Machine-learning estimates for possibly hypothetical materials

ML-r2SCAN+rVV10 run on Fm-3m LiCl(100) on P2/c GdTaO4(001) (remark: this method failed a lab check) finished: W_sep = 0.9 J m-2
ML-r2SCAN+rVV10 run on tetragonal GeO2 (100)/orthorhombic P (010) interface (remark: this method failed a lab check) finished: W_sep = 0.3 J m-2
ML-r2SCAN+rVV10 run on perovskite KMgH3 (110)/orthorhombic Ta3N5 (110) interface (remark: this method failed a lab check) finished: W_sep = 1.4 J m-2
ML-r2SCAN+rVV10 run on hexagonal TaB2 (0001)/orthorhombic Zn2SnO4 (001) [spinel (100)] interface (remark: this method failed a lab check) finished: W_sep = 3.1 J m-2
ML-r2SCAN+rVV10 run on cubic LaSn3 (110)/orthorhombic Ag2BaSnSe4 (010) interface (remark: this method failed a lab check) finished: W_sep = 0.9 J m-2
ML-r2SCAN+rVV10 run on rhombohedral Ca2AsI (0001)/triclinic Bi4O7 (010) interface (remark: this method failed a lab check) finished: W_sep = 0.2 J m-2
ML-r2SCAN+rVV10 run on tetragonal SrMoO4 (001)/L10 NbIr (100) interface (remark: this method failed a lab check) finished: W_sep = 2.3 J m-2
ML-r2SCAN+rVV10 run on bcc Cr (100)/monoclinic TaAs2 (20-1) interface (remark: this method failed a lab check) finished: W_sep = 2.7 J m-2